Surrogate-model predictions

surrogate HSE06 run on diamond cubic silicon (Fd-3m), nearest-neighbor F_i–K_i pair finished: binding energy of the complex (positive = bound) for F_i[+1] + K_i[+1] ⇌ (F_i-K_i)[+2] = -0.08 eV
surrogate HSE06 run on InGaZnO4 (P2/m), Be on In's site next to Mg on Ga's site, an ordered alloy finished: binding energy of the complex (positive = bound) for Be_In[+1] + Mg_Ga[0] ⇌ (Be_In-Mg_Ga)[+1] = 0.66 eV
estimated HSE06 run on HfZrO4 (Pc), Sr on Zr's site next to Zn on Zr's site, an ordered alloy finished: binding energy of the complex (positive = bound) for Sr_Zr[0] + Zn_Zr[0] ⇌ (Sr_Zr-Zn_Zr)[0] = 1.36 eV
ML-estimated HSE06 run on h-boron nitride, nearest-neighbor Re_B–Mn_i pair finished: binding energy of the complex (positive = bound) for Fermi level at the conduction band minimum = 2.99 eV